CaSiNi₂P (I4mm) by ML-DFT-r2SCAN -> free-carrier plasma frequency 4.7 eV
CsSc₂TaO₆ (R3̄) by ML-PBE0 -> ε(0) 13
corundum-structured In₂O₃(0001)/Cu₃Au(111) interface by ML-r2SCAN+rVV10 (remark: this method failed a lab check) -> ideal work of separation (W_sep) 1.3 J/m2
Pt₃Cu/a-ZrO₂ by ML-DFT-r2SCAN (remark: a learned potential made the glass) -> work of separation W_sep without relaxation 1.6 J/m2